ML estimates:

| crystal | symmetry | theory | result |
|---|---|---|---|
| VTi2Te6 | P-3m1 | ML-r²SCAN+rVV10 | K0 32 GPa |
| GeSi15C16 | Pmm2, orthorhombic | ML-r²SCAN+rVV10 | shear modulus μ 203 GPa |